formula & space group & case & theory & remark & result \\
\hline
SiO2/HfO2 (amorphous, oxide dipole layer with Ho/P = 50/50) & - & - & ML-r2SCAN & a learned potential made the glass; this method failed a lab check; the HfO2 is largely crystalline & threshold shift -0.303 V \\
P2O2BrF & #25 & - & ML-r2SCAN+U+rVV10 & - & hole mass 1.02 m_e \\
Ga2AsSb(110)–Zr2Pd interface & - & - & ML-r2SCAN with HSE06 band edges & this method failed a lab check & electron barrier 0.04 eV \\
(001)-oriented Ta3Fe3Co3P4Se3 surface & #10 & - & ML-r2SCAN+rVV10 & - & work function 5.03 eV \\
Si3N4 (silicon nitride) & #227 & N interstitial & ML-r2SCAN with HSE06 band edges & further charges may be stable & transition level above valence band (+1/0) 1.94 eV \\
Ba2SnO4 (barium orthostannate) & #139 & (219)-oriented surface, from the bulk band edges & ML-HSE06 & - & ionization energy 5.21 eV \\
BaGa4Al5 intermetallic & #123 & - & ML-r2SCAN & - & estimated band gap 0.00 eV \\
FrCSI3F3 bilayer & - & - & ML-r2SCAN+rVV10 & this method failed a lab check & work of separation 0.214 J/m² \\
HfTi3N & Pm-3m & - & ML-r2SCAN & - & phonon-limited resistivity at 300 K 42.1 μΩ cm \\
amorphous 60SnO2·26HfO2·9SiO2·5WO3 & - & - & ML-r2SCAN+rVV10 & a learned potential made the glass & Young's modulus 119 GPa \\
amorphous 62TiO2·38SrO & - & - & ML-r2SCAN & a learned potential made the glass & static dielectric constant 18.9 \\
O4H10I3NZr & P-1 & - & ML-r2SCAN+rVV10 & - & mean electron effective mass 7.7 m_e \\
amorphous Al0.46Si0.38B0.16O0.725N0.643 & - & - & ML-r2SCAN & a learned potential made the glass & static dielectric constant 7.7 \\
MgSiP2 (magnesium silicon phosphide) & #122 & (110)-oriented surface & ML-r2SCAN & - & ionization energy 5.74 eV \\
As2Te3 (arsenic tritelluride) & #14 & temperature: 300 & ML-r2SCAN+rVV10 & - & mean lattice thermal conductivity with one isotope of each element at 300 K by the Boltzmann equation in r2SCAN 1.37 W/(m K) \\
CsPd2O3 & R-3m & - & ML-HSE06 & - & formation energy -0.80 eV/atom \\